Machine-learning estimates, not calculations

| compound | functional | remark | result |
|---|---|---|---|
| Pm-3m FeNi3(111) on Pnma TlAgTe(001) | ML-predicted r2SCAN+rVV10 | this method failed a lab check: work of separation | separation work 1.8 J/m^2 |
| ZrSi (111) (FeB structure) covered by La (111) | ML-predicted r2SCAN+rVV10 | this method has passed no lab check, and failed one on pairs that react | ideal work of separation (W_sep) 2.3 J/m^2 |
| CaZrO3 (001) (orthorhombic perovskite structure) covered by Al (111) | ML-predicted r2SCAN+rVV10 | this method failed a lab check: a work of adhesion's change between two substrates | ideal work of separation (W_sep) 1.2 J/m^2 |
| film of PtSe2 (0001) on ZrCoBi (100) | ML-predicted r2SCAN+rVV10 | this method failed a lab check: work of separation | separation work 1.3 J/m^2 |
| film of PaN (111) on Ti (10-11) | ML-predicted r2SCAN+rVV10 | - | separation work 3.5 J/m^2 |
| Fm-3m Pb(100) on P42/mcm AgTaF6(001) | ML-predicted r2SCAN+rVV10 | this method failed a lab check: work of separation | separation work 0.7 J/m^2 |
| film of TaIr3 (111) on ScPt (110) | ML-predicted r2SCAN+rVV10 | - | separation work 4 J/m^2 |
| Fm-3m ThP(100) on I4/mmm Mn2Au(110) | ML-predicted r2SCAN+rVV10 | - | separation work 1.9 J/m^2 |
| film of YPt2 (110) on Sr2GeSe4 (010) | ML-predicted r2SCAN+rVV10 | this method failed a lab check: work of separation | separation work 1.2 J/m^2 |
| film of Ni3N (0001) on Mg (0001) | ML-predicted r2SCAN+rVV10 | - | separation work 3 J/m^2 |
| film of VTc (111) on Ni3Sn4 (001) | ML-predicted r2SCAN+rVV10 | - | separation work 3.5 J/m^2 |
| film of PbS (111) on NaRhO2 (10-14) | ML-predicted r2SCAN+rVV10 | - | separation work 0.6 J/m^2 |